Estimates for ideal, clean interfaces

ML-r²SCAN+rVV10 gives I41/amd ThCl4(101) on Fm-3m MgO(100) a work of separation of 0.25 J/m^2.
ML-r²SCAN+rVV10 predicts that P4/mmm TiAl(101) on Pm-3m ScAl3(100) has a work of separation of 3.01 J/m^2.
ML-r²SCAN+rVV10 gives orthorhombic Pb3O4(100) on top of cubic HgF2(111) a work of separation of 0.81 J/m^2.
ML-r²SCAN+rVV10 gives trigonal CaMg2Sb2(0001) on top of cubic CaS(100) a work of separation of 0.75 J/m^2.
ML-r²SCAN+rVV10 gives tetragonal ZrAl3(001) on top of cubic TiC(100) a work of separation of 2.24 J/m^2.
ML-r²SCAN+rVV10 predicts that fcc Cu(110) on top of tetragonal WSi2(001) has a work of separation of 3.28 J/m^2.
ML-r²SCAN+rVV10 predicts that cubic PbTiO3(110) on top of PuBr3-type DyCl3(010) has a work of separation of 0.42 J/m^2.
ML-r²SCAN+rVV10 gives hexagonal YB2(10-11) on top of hexagonal close-packed Os(0001) a work of separation of 3.96 J/m^2.
ML-r²SCAN+rVV10 gives MAX-phase Ti2GaN(0001) on top of cubic LaPd3(100) a work of separation of 4.71 J/m^2.
ML-r²SCAN+rVV10 gives I4/mcm TiSb2(112) on C2/c SnNb2O6(100) (remark: this method failed a lab check: work of separation) a work of separation of 0.97 J/m^2.
ML-r²SCAN+rVV10 gives R-3 Y6WO12(01-12) on Fm-3m NaH(100) a work of separation of 0.99 J/m^2.
ML-r²SCAN+rVV10 gives Immm RbO(011) on Pmc21 AlGaN2(100) [wurtzite (11-20)] a work of separation of 0.5 J/m^2.